Calculated results with some random noise added

crystal & space group & system & functional & remark & result \\
\hline
wurtzite AlN & P63mc & Ga at an Al site beside substitutional C on the N sublattice & approximate HSE06 & - & 0/-1 transition level relative to the CBM (downward) 4.22 eV \\
LaAlO3 & - & Sb_i(+1), rhombohedral & approximate r2SCAN & r2SCAN's barrier changed by -0.58 eV from the smaller supercell to the larger, so it may not be converged in the cell's size; The lowest form's or the saddle's largest moves, in the smaller cell and then in HSE06, add up to over 0.8 Å, so HSE06's value is less sure & migration barrier (in all three dimensions) 1.92 eV \\
4H-SiC & - & one Ga atom in place of a host Si atom next to N occupying one C site & approximate HSE06 & - & charge-conserving binding energy for Ga_Si(-1) + N_C(+1) → Ga_Si–N_C(0) 0.59 eV \\
InGaZnO4 & P2/m & Ga_Zn-Li_Zn complex, an ordered alloy & approximate HSE06 & - & +1/0 ionization level above the VBM 0.37 eV \\
bulk hexagonal BN & - & Al_B-Si_B pair & approximate HSE06 & - & transition level above valence band (+1/0) 2.76 eV \\
diamond & - & Ge_C-O_C pair & approximate HSE06 & - & ε(0/-1) referenced to the valence band edge 3.91 eV \\
GaSb & - & Sn on Ga moving with a neighbouring V_Ga with charge -2, zinc-blende & approximate r2SCAN & - & migration barrier (in all three dimensions) 2.1 eV \\
monoclinic HfO2 & - & substitutional F on the O sublattice next to Y at a Hf site & approximate HSE06 & - & transition level above valence band (0/-1) 5.66 eV \\
Ge & - & Ar interstitial carrying total charge 0, diamond-cubic & approximate r2SCAN & - & energy barrier for diffusion (excluding formation) (in all three dimensions) 1 eV \\
silicon & - & single Sb atom replacing Si adjacent to Te at a site normally held by Si & approximate HSE06 & - & binding energy (positive if they attract) (between neutral defects) 0.07 eV \\
β-Ga2O3 & - & one Cl atom in place of a host O atom as a nearest neighbour of substitutional C on the O site & approximate HSE06 & - & location of ε(+1/-1) above the valence band edge 3.47 eV \\
WS2 & P63/mmc & Cr in interstitial configuration in the +1 charge state, bulk 2H, unpaired electrons: 5 & approximate r2SCAN & - & migration enthalpy (within the (0 0 1) plane) 0.68 eV \\
rutile TiO2 & - & Al on Ti's site next to Mg on Ti's site & approximate HSE06 & sensitive to the host's soft mode; the host may rearrange around Al_Ti–Mg_Ti(+1) & energy of the +1/0 transition above the valence band top 0.61 eV \\
zinc-blende GaAs & F-43m & C on As's site next to Se on As's site & approximate HSE06 & - & neutral complex dissociation energy 1.88 eV \\
wurtzite GaN & - & P on the N site next to P at a N site & approximate HSE06 & - & complex binding energy, P_N(+1) + P_N(+1) → P_N–P_N(+2) 1.16 eV \\
corundum (Al2O3) & - & N occupying one O site with Zn occupying one Al site as its nearest neighbour & approximate HSE06 & N_O–Zn_Al(+4) may not be converged; the host may rearrange around N_O–Zn_Al(+3) & E(+4/+3) − E_VBM 0.19 eV \\
fluorite CaF2 & - & V_Ca vacancy paired with interstitial H & approximate HSE06 & the host may rearrange around v_Ca(0) & E_B (neutral) 6.28 eV \\
zinc-blende AlAs & - & Si on Al's site next to Te on As's site & approximate HSE06 & - & +2/0 thermodynamic level (from VBM) 1.51 eV \\
quartz-type GeO2 & - & O monovacancy paired with Al occupying one Ge site at nearest-neighbour distance & approximate HSE06 & - & complex binding energy, Al_Ge(-1) + v_O(0) → Al_Ge–v_O(-1) -0.53 eV \\
ZnTe & F-43m & nearest-neighbor pair of a Te vacancy and N substituting for Te & approximate HSE06 & N_Te–v_Te can rearrange into a lower defect; v_Te can rearrange into a lower defect & stabilization energy of the pair in N_Te(-1) + v_Te(+2) → N_Te–v_Te(+1) 1.2 eV \\
garnet Y3Al5O12 & - & Fe_i carrying total charge +3, unpaired electrons: 5 & approximate r2SCAN & - & migration barrier (in all three dimensions) 0.49 eV \\
TaLiO$_3$ & R3c, no. 161 & migration of the vanadium interstitial, rhombohedral, +5 charge state & approximate HSE06 & The lowest form's or the saddle's largest moves, in the smaller cell and then in HSE06, add up to over 0.8 Å, so HSE06's value is less sure & migration barrier (in all three dimensions) 2.83 eV \\
bixbyite In2O3 & - & first-neighbour pair formed by a vacant In site and a single Mo atom replacing In & approximate HSE06 & at or just beyond a band edge in HSE06 & 0/-1 thermodynamic level (from VBM) 2.77 eV \\
monoclinic ZrO2 & P21/c & F_O-V_O pair & approximate HSE06 & at or just beyond a band edge in HSE06 & (-1/-2) level measured from the valence band maximum 5.62 eV \\
cubic CdTe & - & Ga at a site normally held by Cd as a nearest neighbour of a vacancy left by a missing Te atom & approximate HSE06 & - & ε(+1/-1) referenced to the valence band edge 1.59 eV \\
Y2O3 & - & Be atom at an interstitial site in the +2 charge state, bixbyite & approximate r2SCAN & - & migration barrier (in all three dimensions) 1.68 eV \\
cubic GaP & - & cadmium at a gallium site paired with tellurium at a phosphorus site & approximate HSE06 & - & binding energy (positive if they attract) (Cd_Ga(-1) + Te_P(+1) → Cd_Ga–Te_P(0)) 0.56 eV \\
β-Si3N4 & - & B on Si's site next to a vacancy of N & approximate HSE06 & B_Si–v_N(-2) has rearranged away from the named sites & energy of the 0/-2 transition above the valence band top 4.59 eV \\
α-quartz SiO2 & - & N in place of one O atom paired with Sn on the Si site & approximate HSE06 & - & neutral-state association energy 0.73 eV \\
A-type La2O3 & - & Y_La-V_La complex & approximate HSE06 & the host may rearrange around Y_La–v_La(0); the host may rearrange around v_La(0) & binding energy (positive if they attract) (Y_La(0) + v_La(0) → Y_La–v_La(0)) 0.42 eV \\
MgO & Fm-3m & Ti(Mg) diffusing via V(Mg) [0], rock-salt & approximate HSE06 & - & migration energy (in all three dimensions) 2.79 eV \\
HfZrO4 & Pc & Al substituting for Hf as a nearest neighbour of Ta at a site normally held by Hf, an ordered alloy & approximate HSE06 & - & energy of the +1/0 transition above the valence band top 0.64 eV \\